Values estimated by a neural network for possibly hypothetical materials (not calculations)

formula, symmetry, functional, DFT+SOC formation energy [eV/atom]
cubic AcH2I, "Ia-3, #206", ML-r2SCAN+rVV10, -1.09
tetragonal HfNb5SbRu3Pt5, "P4/mmm, #123", ML-r2SCAN, -0.59
triclinic GeH34C28I2N2O10, "P-1, #2", ML-r2SCAN+rVV10, -0.27
monoclinic Ta3Cr5Se8S4, "C2/m, #12", ML-r2SCAN+rVV10, -0.92